Properties predicted by machine learning for possibly hypothetical materials (not calculations)

cubic Cs2LiRu(CN)6 in Fm-3m, cubic; ML-DFT (r2SCAN); hole DOS effective mass 9 m0
trigonal CuSO4 in P3121, trigonal; ML-r2SCAN+U; hole DOS effective mass 12 m0
tetragonal YOAt in P4/nmm, tetragonal; ML-r2SCAN+rVV10; hole DOS effective mass 2.7 m0
tetragonal CsLiSeO4 in I-4, tetragonal; ML-DFT (r2SCAN); hole DOS effective mass 17 m0